Estimates, from a fitted model

For each compound: ML-estimated thermal conductivity [W/(cm K)]; ML-estimated volume per atom [Å³]; ML-estimated modulus of elasticity [GPa]; ML-estimated bulk modulus [GPa]; ML-estimated heat of formation [eV/atom]
MnAsS₃, 0.0280 21 48 32.0 -0.53
GaCd₃PrP₄, 0.0198 23 80 64 -0.55
cubic Ge₃S₁₂Sb₄ (I-43d), 0.0125 25 34 19.2 -0.37
Ni₂Se₃, 0.094 17.1 90 83 -0.32
Ge₃P₄, 0.087 21 90 52 -0.09
Na3Ni2Te4, 0.0136 26 28 27.0 -0.57
ZrNaNdO₄, 0.0239 14.2 140 109 -3.39
Cr2.6V0.4B4, 0.248 8.3 460 249 -0.46
Y₀.₂₁Al₀.₇₉N, 0.055 11.5 230 167 -1.64
Ba₃.₅Dy₀.₅Sb₃, 0.0073 39 46 32.3 -1.22
niobium monotelluride, 0.147 22 140 96 -0.40
Sr₂GeAs₂, 0.0139 27 71 48.1 -0.98
CuLiS, 0.0214 14.5 90 66 -0.90
Y₀.₉₈Tm₀.₀₂H₅S₂O₈, 0.0145 10.9 40 30.6 -1.64
Fe₄ZnP₁₂, 0.110 13.8 270 146 -0.45
Cu₃N₀.₉₈S₀.₀₀₇₅O₀.₀₄₂₅, 0.052 13.7 110 114 0.18